# Surrogate-model predictions for materials that may not exist (not first-principles results)

Formula & Symmetry & Theory & Remark & Result \\
\hline
amorphous B$_{0.328}$C$_{0.672}$:H (39 at.% H, 2.374 g/cc) & - & ML-r²SCAN+rVV10 & a learned potential made the glass & mean bond length 1.573 Å \\
RbGdO2 & R-3m & ML-r²SCAN shifted to the HSE06 gap & - & refractive index at 589 nm 1.89 \\